Crystal & Symmetry & Theory & G [GPa] \\
\hline
Cs$_{3}$ScO$_{3}$ & No. 198 & ML-r2SCAN+rVV10 & 9.9 \\